These calculated values have been blurred a little, so none is exact

Calculations on Al at the Hf position adjacent to Y at the Hf position in polar orthorhombic HfO2 (Pca21, no. 29) with approximate HSE06 (remark: the host may rearrange around Al_Hf–Y_Hf(+2); the host may rearrange around Al_Hf(+1); the host may rearrange around Y_Hf(+1)) yield a complex binding energy for (Al_Hf-Y_Hf)•• formed from Al_Hf• + Y_Hf• (positive = bound) of 1.61 eV.
With approximate HSE06, we obtain for Na at the Zn position adjacent to S at the O position in wurtzite ZnO (remark: a level of Na_Zn may be missing) a complex binding energy for neutral pair from neutral constituents (positive = bound) of 0.37 eV.
Calculations on As on Si's site next to P on Si's site in diamond cubic Si (Fd-3m) with approximate HSE06 yield a complex binding energy for E_F at the CBM (positive = bound) of -0.02 eV.
Calculations on C at the O position adjacent to Si at the Hf position in monoclinic ordered Hf0.5Zr0.5O2 (Pc, no. 7) (ordered arrangement of the alloy atoms) with approximate HSE06 (remark: the host may rearrange around C_O(+4)) yield a complex binding energy for (C_O-Si_Hf)•••• formed from C_O•••• + Si_Hf× (positive = bound) of 3.32 eV.